# ML estimates

We ran ML-r²SCAN+rVV10 on Ti8C5(0001)/TiRe(111) (remark: this method failed a lab check) and found that its interface separation energy is 5.50 J m⁻².
When Ta3N5(001)/BaZnOS(010) is calculated with ML-r²SCAN+rVV10 (remark: this method failed a lab check), the interface separation energy is 0.81 J m⁻².
We ran ML-r²SCAN+rVV10 on NbC(100)/BaO(100) (remark: this method failed a lab check) and found that its interface separation energy is 0.81 J m⁻².
We ran ML-r²SCAN+rVV10 on hexagonal CdSe(11-20)/ZnGeN2(010) (remark: this method failed a lab check) and found that its interface separation energy is 0.88 J m⁻².
We ran ML-r²SCAN+rVV10 on Pb3O4(110)/InN(11-20) (remark: this method failed a lab check) and found that its interface separation energy is 0.81 J m⁻².
When MnTe(10-10)/AgGaSe2(101) is calculated with ML-r²SCAN+rVV10 (remark: this method failed a lab check), the interface separation energy is 0.48 J m⁻².
When ZrRu(100)/ZnO(11-20) is calculated with ML-r²SCAN+rVV10 (remark: this method failed a lab check), the interface separation energy is 3.00 J m⁻².
When Ba2TiSi2O8(110)/MgSb2O6(101) is calculated with ML-r²SCAN+rVV10 (remark: this method failed a lab check), the interface separation energy is 1.52 J m⁻².
We ran ML-r²SCAN+rVV10 on RbMnF3(110)/CaPdF6(01-12) (remark: this method failed a lab check) and found that its interface separation energy is 1.03 J m⁻².
When LuPd(100)/Na2Se(111), fit 3 is calculated with ML-r²SCAN+rVV10 (remark: this method failed a lab check), the interface separation energy is 0.72 J m⁻².
We ran ML-r²SCAN+rVV10 on MoSi2(001)/HfN(100) (remark: this method failed a lab check) and found that its interface separation energy is 2.86 J m⁻².
We ran ML-r²SCAN+rVV10 on P2/c GdTaO4(010) on P63/mmc Mg(0001) (remark: this method failed a lab check) and found that its interface separation energy is 0.74 J m⁻².
We ran ML-r²SCAN+rVV10 on Cr2AlC(0001)/Ag2O(100) (remark: this method failed a lab check) and found that its interface separation energy is 4.66 J m⁻².
When SrCu2O2(100)/Bi2MoO6(120) is calculated with ML-r²SCAN+rVV10 (remark: this method failed a lab check), the interface separation energy is 1.02 J m⁻².
When V(100)/TmOI(001) is calculated with ML-r²SCAN+rVV10 (remark: this method failed a lab check), the interface separation energy is 0.46 J m⁻².
We ran ML-r²SCAN+rVV10 on LiPd(10-11)/MgF2(101) (remark: this method failed a lab check) and found that its interface separation energy is 0.80 J m⁻².
When Pmn21 Cu2ZnSiS4(010) on F-43m AgI(110) is calculated with ML-r²SCAN+rVV10 (remark: this method failed a lab check), the interface separation energy is 0.24 J m⁻².
When NbAs(103)/RuS2(100) is calculated with ML-r²SCAN+rVV10 (remark: this method failed a lab check), the interface separation energy is 1.44 J m⁻².
We ran ML-r²SCAN+rVV10 on Sn(110)/HfGeO4(001) (remark: this method failed a lab check) and found that its interface separation energy is 0.45 J m⁻².
When P63/mmc Ti2AlN(10-10) on Pnnm CaBr2(010), fit 2 is calculated with ML-r²SCAN+rVV10 (remark: this method failed a lab check), the interface separation energy is 0.38 J m⁻².
We ran ML-r²SCAN+rVV10 on I41md NbAs(001) on P4/nmm PbBrF(001) (remark: this method failed a lab check) and found that its interface separation energy is 1.39 J m⁻².
When SrCuAs(0001)/CaAg(010) is calculated with ML-r²SCAN+rVV10 (remark: this method failed a lab check), the interface separation energy is 1.05 J m⁻².
We ran ML-r²SCAN+rVV10 on CaI2(0001)/Ga2Te5(121) (remark: this method failed a lab check) and found that its interface separation energy is 0.17 J m⁻².
We ran ML-r²SCAN+rVV10 on RbCl(110)/B(11-20) (remark: this method failed a lab check) and found that its interface separation energy is 0.76 J m⁻².